Machine-learning estimates, not calculations

| formula | method | remark | ideal work of separation (W<sub>sep</sub>) [J/m2] |
|---|---|---|---|
| I4/mcm Hf<sub>2</sub>Ge (101) on an I4/mmm CaO<sub>2</sub> (001) substrate | estimated r2SCAN+rVV10 | this method failed a lab check: work of separation | 8.2 |
| Cmcm Nb2B3(010) on Pm-3n Mo3Si(111) | estimated r2SCAN+rVV10 | - | 5.3 |
| Pm-3m HoHg(110) on I-42d AgAlSe2(101) | estimated r2SCAN+rVV10 | this method failed a lab check: work of separation | 1.7 |
| Pnma Co2Si(101) on F-43m Li2AgSb(110) | estimated r2SCAN+rVV10 | this method failed a lab check: work of separation | 2.1 |